Surrogate-model predictions for known or invented materials (not first-principles results)

When ordered CdSn0.5Ge0.5P2 [#82] is calculated with ML-r²SCAN, the minimum lattice thermal conductivity is 0.701 W/mK.

When PdCu6Ni [#65] is calculated with ML-r²SCAN (remark: probably metallic, and in good metals electrons carry most of the heat), the minimum lattice thermal conductivity is 1.07 W/mK.

We ran ML-r²SCAN on Mn2Fe4Hg4Pb [P-62m] (remark: probably metallic, and in good metals electrons carry most of the heat) and found that its minimum lattice thermal conductivity is 0.476 W/mK.

When La5Al12CoW2N6 [#160] is calculated with ML-r²SCAN (remark: probably metallic, and in good metals electrons carry most of the heat), the minimum lattice thermal conductivity is 1.13 W/mK.

When Sr4CoMn2O9 [#1] is calculated with ML-r2SCAN+U, the minimum lattice thermal conductivity is 1.30 W/mK.

We ran ML-r²SCAN on Ho2Sc2Sn2C [#139] (remark: probably metallic, and in good metals electrons carry most of the heat) and found that its minimum lattice thermal conductivity is 0.731 W/mK.

We ran ML-r²SCAN on La3ZrRh [#12] (remark: probably metallic, and in good metals electrons carry most of the heat) and found that its minimum lattice thermal conductivity is 0.353 W/mK.

When Li6MgAl2 [#58] is calculated with ML-r²SCAN (remark: probably metallic, and in good metals electrons carry most of the heat), the minimum lattice thermal conductivity is 1.19 W/mK.

When Ti14H28Mg2O20 [#57] is calculated with ML-r2SCAN+rVV10, the minimum lattice thermal conductivity is 1.97 W/mK.

When Cr3Zn4Ga2 [#12] is calculated with ML-r²SCAN (remark: probably metallic, and in good metals electrons carry most of the heat), the minimum lattice thermal conductivity is 0.98 W/mK.

We ran ML-r2SCAN+U on Mg4Ga3Fe2Ir3Pd3O26 [#163] and found that its minimum lattice thermal conductivity is 1.58 W/mK.

We ran ML-r²SCAN on europium digermanide [#191] (remark: probably metallic, and in good metals electrons carry most of the heat) and found that its minimum lattice thermal conductivity is 0.465 W/mK.

We ran ML-r2SCAN+rVV10 on IrAsSe [#146] and found that its minimum lattice thermal conductivity is 0.97 W/mK.

We ran ML-r²SCAN on Nb15Zn4W2 [P-4n2] (remark: probably metallic, and in good metals electrons carry most of the heat) and found that its minimum lattice thermal conductivity is 0.85 W/mK.

When CaPtGeP2 [#107] is calculated with ML-r²SCAN (remark: probably metallic, and in good metals electrons carry most of the heat), the minimum lattice thermal conductivity is 0.722 W/mK.

We ran ML-r²SCAN on Sc6PdP2Te3 [C2/m] (remark: probably metallic, and in good metals electrons carry most of the heat) and found that its minimum lattice thermal conductivity is 0.777 W/mK.

We ran ML-r²SCAN on Ca4Ni3H12 [#229] (remark: probably metallic, and in good metals electrons carry most of the heat) and found that its minimum lattice thermal conductivity is 1.87 W/mK.

When La5Y5Th5Co2Cu2 [#51] is calculated with ML-r²SCAN (remark: probably metallic, and in good metals electrons carry most of the heat), the minimum lattice thermal conductivity is 0.404 W/mK.

When scandium(III) telluride [#12] is calculated with ML-r2SCAN+rVV10, the minimum lattice thermal conductivity is 0.501 W/mK.

When La2Co2Ge2C [#12] is calculated with ML-r²SCAN (remark: probably metallic, and in good metals electrons carry most of the heat), the minimum lattice thermal conductivity is 0.781 W/mK.

We ran ML-r²SCAN on FeAu2Zn [#225] (remark: probably metallic, and in good metals electrons carry most of the heat) and found that its minimum lattice thermal conductivity is 0.571 W/mK.

We ran ML-r²SCAN on Ca3Ni8In [#160] (remark: probably metallic, and in good metals electrons carry most of the heat) and found that its minimum lattice thermal conductivity is 0.99 W/mK.

We ran ML-r²SCAN on Sr4ScAl2ZnAu4 [#111] (remark: probably metallic, and in good metals electrons carry most of the heat) and found that its minimum lattice thermal conductivity is 0.399 W/mK.

When SnVO4 [#109] is calculated with ML-r2SCAN+U, the minimum lattice thermal conductivity is 1.84 W/mK.